Machine-learning estimates, not calculations

formula & space group & system & functional & energy released by the reaction Fe_Hf(-1) + P_O(+4) → Fe_Hf–P_O(+3) [eV] \\
\hline
HfO2 & Pca21 & Fe substituting for Hf paired with a P_O substitution & ML-estimated HSE06 & 2.84 \\